Machine-learned estimates follow: all values approximate what the named method would give, and none is a calculation or measurement. Some random noise has been added.

For substitutional Al where amorphous Sc$_{0.9}$Al$_{0.1}$O$_{1.5}$ meets Si(100) (remark: an idealized interface; a learned potential made the glass), we find the ML-predicted DFT-r2SCAN segregation energy (best interface site versus semiconductor bulk, negative values favour pile-up) to be -1.37 eV.
The short answer is that the ML-predicted DFT-r2SCAN interface segregation energy (referenced to the dopant inside the semiconductor, negative if the best interface site attracts it) for one Ge atom in place of a host Si atom sitting between the ScAg film and the Si(110) surface (remark: an idealized interface) is -0.1 eV.
System: interstitial Mn in the interfacial region of AuSn/Si(110) (remark: an idealized interface); functional: ML-predicted DFT-r2SCAN; interfacial segregation energy (energy at the preferred interface site, taking the semiconductor interior as zero): -1.7 eV.
If you need the dopant segregation energy (positive if the dopant prefers the semiconductor interior to every interface site) for the Pt_i defect where YPt$_3$ (relaxed from COD 1537937) meets Ge(110) (remark: an idealized interface), ML-predicted DFT-r2SCAN gives -2.10 eV.
Next is Be at a site normally held by Si at the buried interface of MgY-covered SiGe(100) (remark: an idealized interface), where ML-predicted DFT-r2SCAN puts the bulk-to-interface transfer energy (dopant energy at the best interface site minus that in the semiconductor) at about -1.2 eV.
If ML-predicted DFT-r2SCAN is used for interstitial C at the interface of WSi$_2$ on Si(100) (remark: an idealized interface), the resulting interfacial segregation energy is about -2.5 eV.
If you need the segregation energy (best interface site versus semiconductor bulk, negative values favour pile-up) for a single P atom replacing Si at the Si(110) face beneath a layer of IrSi (remark: an idealized interface), ML-predicted DFT-r2SCAN gives about -1.1 eV.
Note that the ML-predicted DFT-r2SCAN segregation energy (dopant energy at the best interface site minus that inside the semiconductor) for one Ge atom in place of a host Si atom at the boundary between Si(100) and a film of Sc (remark: an idealized interface) is 0.05 eV.
